Estimates, from a fitted model

Table. ML-estimated Debye θ [K].
Na₅SiGa₅ (P6̄m2, #187) 284
CrSeCl 251
AgYAl₄S₈ 319
CaPtP 291
CeCo₂V₂ 273
Pt₃N₄ (I4̄3d, #220) 325
Cu₀.₆₁Fe₀.₃₉ (Fm3̄m, #225) 354
TiRe2 328